1. Hf6N4As [Cmcm], neutral As vacancy, As-rich: ML-r²SCAN unrelaxed formation energy 3.11 eV